{"formula": "C₂₃H₁₅BrO", "sg": "P1̄", "xc": "ML-r2SCAN+rVV10", "hole effective mass [mₑ]": 8.2}
{"formula": "Ag(111) deposited on YTaO₄(1̄11) (M′-fergusonite structure)", "xc": "ML-r2SCAN+rVV10", "remark": "this method failed a lab check", "reversible work per unit area to separate the interface into two free surfaces [J/m²]": 0.60}
{"formula": "ScSn2 on β-Ga2O3(-201)", "xc": "ML-r2SCAN", "interfacial energy per unit area (γ_int) [J/m²]": -3.01}
{"formula": "Ir₂MnO₆", "sg": "Pmna", "xc": "ML-r2SCAN+U", "estimated band gap [eV]": 0.00}